{"compound": "tetragonal K₂HgO₂(001) with a cubic SrN₂O₆(100) overlayer", "method": "ML-r2SCAN+rVV10 with HSE06 band edges", "valence offset (film less substrate) [eV]": -4.51}
{"compound": "P63/mmc Sc2O2S(0001) on Fm-3m MgS(100)", "method": "ML-r2SCAN+rVV10 with HSE06 band edges", "valence offset (film less substrate) [eV]": -0.21}
{"compound": "I4/mmm OsAl2(001) on R-3m GeSb2Te4(0001)", "method": "ML-r2SCAN+rVV10 with HSE06 band edges", "valence offset (film less substrate) [eV]": -0.29}
{"compound": "F-43m YNiSb(110) on I-42d AgAlTe2(101)", "method": "ML-r2SCAN+rVV10 with HSE06 band edges", "valence offset (film less substrate) [eV]": 0.95}
{"compound": "trigonal SrMg₂N₂(0001) with a rhombohedral Sr₂NBr(101̄1) overlayer, coincidence cell 2", "method": "ML-r2SCAN+rVV10 with HSE06 band edges", "valence offset (film less substrate) [eV]": -0.55}
{"compound": "C2/m MnPS3(001) on P-3m1 CaCd2Sb2(0001)", "method": "ML-r2SCAN+rVV10 with HSE06 band edges", "valence offset (film less substrate) [eV]": -2.70}
{"compound": "tetragonal AlGaAs₂(100) [zincblende (110)] with a tetragonal ZrSiO₄(110) overlayer", "method": "ML-r2SCAN+rVV10 with HSE06 band edges", "valence offset (film less substrate) [eV]": -4.32}
{"compound": "R-3c Al2O3(11-23) on Pm-3m BaSnO3(100)", "method": "ML-r2SCAN+rVV10 with HSE06 band edges", "valence offset (film less substrate) [eV]": -0.46}
{"compound": "Pmc21 ScAlN2(010) [wurtzite (10-10)] on Pbam PbZrO3(001)", "method": "ML-r2SCAN+rVV10 with HSE06 band edges", "valence offset (film less substrate) [eV]": 0.83}
{"compound": "Pnma MoO3(100) on Pm-3m BaSnO3(100)", "method": "ML-r2SCAN+rVV10 with HSE06 band edges", "valence offset (film less substrate) [eV]": -2.00}
{"compound": "Fm-3m Rb2S(111) on I-42d ZnGeP2(101), fit 3", "method": "ML-r2SCAN+rVV10 with HSE06 band edges", "valence offset (film less substrate) [eV]": -0.52}
{"compound": "I4/mmm Sr4P2O(101) on P-3m1 Ge2Sb2Te5(0001), fit 2", "method": "ML-r2SCAN+rVV10 with HSE06 band edges", "valence offset (film less substrate) [eV]": -0.13}
{"compound": "orthorhombic Sr₃P₄(010) with a tetragonal AlInP₂(112) [zincblende (110)] overlayer", "method": "ML-r2SCAN+rVV10 with HSE06 band edges", "valence offset (film less substrate) [eV]": -0.58}
{"compound": "R-3m B6As(0001) on R-3 CrCl3(0001)", "method": "ML-r2SCAN+rVV10 with HSE06 band edges", "valence offset (film less substrate) [eV]": 0.84}
{"compound": "cubic Cu₃NbS₄(110) with an orthorhombic LaRhO₃(001) overlayer", "method": "ML-r2SCAN+rVV10 with HSE06 band edges", "valence offset (film less substrate) [eV]": -0.04}
{"compound": "R-3m KLaO2(10-14) on C2/c Ta2O5(100)", "method": "ML-r2SCAN+rVV10 with HSE06 band edges", "valence offset (film less substrate) [eV]": 0.90}